Crystal; Space group; Case; Functional; Remark; Ionization potential [eV]
cubic Rb₂Te (dirubidium telluride); Fm3̄m; (331) face, from the bulk band edges; ML-r²SCAN+rVV10; -; 3.82
monoclinic Na₃InP₂; P2₁/c; (102̄) face, from the bulk band edges; ML-HSE; -; 3.38
orthorhombic Be₂AlPN₄; Pnma; (100) face, from the bulk band edges; ML-r²SCAN; -; 6.21
rhombohedral ordered Mg₀.₆Zn₀.₄O; R3̄m; (101̄1) face, from the bulk band edges; ML-r²SCAN; -; 5.25
orthorhombic Cs₂Se₂S; Pmn2₁; (111) face, from the bulk band edges; ML-r²SCAN+rVV10; -; 3.70
Mn2CrTaO6; R3; (2-1-13) surface, from the bulk band edges; ML-r²SCAN; -; 5.70
orthorhombic NdCu₂P₃O₁₀; C222₁; (110) face, from the bulk band edges; ML-r²SCAN; 4f levels left out; 5.49
triclinic KRb₂Li₃Mg₃Te₆; P1; (100) face, from the bulk band edges; ML-r²SCAN; -; 4.54